Surrogate-model predictions (not calculations)

Crystal & Method & Unrelaxed work of adhesion [J m⁻²] \\
\hline
Cr(110)/PdS2 monolayer junction & ML-r2SCAN+rVV10 & 5.09 \\
monolayer ZrS3 on Bi(0001) & ML-r2SCAN+rVV10 & 0.31 \\
monolayer PtS2 on VTe2 & ML-r2SCAN+rVV10 & 0.29 \\
Ti(0001)/phosphorene monolayer junction & ML-r2SCAN+rVV10 & 5.78 \\
TiN(100)/ZrSe2 monolayer junction & ML-r2SCAN+rVV10 & 1.00 \\
PdBi2/GeSe monolayer junction & ML-r2SCAN+rVV10 & 0.45 \\
Td-WTe2/WSi2N4 monolayer junction & ML-r2SCAN+rVV10 & 0.27 \\
As(01-12)/SnS2 monolayer junction & ML-r2SCAN+rVV10 & 0.33 \\
AuAl2(111)/MoSSe monolayer (S side down) junction & ML-r2SCAN+rVV10 & 0.76 \\
monolayer GaTe on Mg(0001) & ML-r2SCAN+rVV10 & 0.23 \\
Pd(111)/MoSe2 monolayer junction & ML-r2SCAN+rVV10 & 1.32 \\
Mg(0001)/ZrSe2 monolayer junction & ML-r2SCAN+rVV10 & 0.76 \\
Sb(01-12)/α-In2Se3 monolayer (tetrahedral In down) junction & ML-r2SCAN+rVV10 & 0.28 \\
monolayer h-BN on VS2 & ML-r2SCAN+rVV10 & 0.29 \\
Pd(111)/PtSe2 monolayer junction & ML-r2SCAN+rVV10 & 1.69 \\
Ta2Se/MoTe2 monolayer junction & ML-r2SCAN+rVV10 & 0.34 \\